Estimates, from a fitted model

Columns: ML-estimated bandgap [eV]; ML-estimated volume per atom [Å³]; ML-estimated melting point [K]; ML-estimated Debye temperature [kelvins]
Dy1.9Sb0.1Mn2O7 | 1.8 11.2 2016 526
SnAlTmO4 | 3.3 13.3 1560 399
BaCdTeF | 2.2 26 1301 194
GaBiTe0.8Se0.2O6 | 3.5 12.7 1315 392
K0.06Rb2.94Sb (P6_3/mmc) | 1.0 48 933 129
O0.1C19.9H20S4Sn | 2.3 11.5 451 241
TeS | 1.4 28 589 166
HgCd3Se4 | 0.9 28 1338 170
GdP0.02V1.98BiO8 | 2.7 13.8 1491 344
RuS2.06F0.94 | 1.4 15.7 979 357
Lu0.71Ho0.29VO4 | 3.7 13.0 2005 408
ZnBiO3 | 1.8 12.9 1219 312
Tm(TlTe)3 | 0.73 33 1045 126
Cs2SnBr3.9Cl2.1 | 3.4 34 782 118
In4SnTe3 | 0.30 30 804 166
Ba4Te3 | 0.9 41 1647 157